A fitted model's guesses for real and hypothetical materials (not first-principles results)

[an ML model of the study of adsorption in HSE06 (starting from r2SCAN's structures)] Zn6InAg5 (Cmmm, no. 65), (0 1 0) face: ΔE_ads(CO) at the HSE06 level = -0.09 eV
[an ML model of the study of adsorption in HSE06+D4 (starting from r2SCAN+rVV10's structures)] ordered MgSn0.5Ge0.5N2 (Pmn21, no. 31), (0 1 0) face: S adsorption energy (HSE06+D4) = -0.40 eV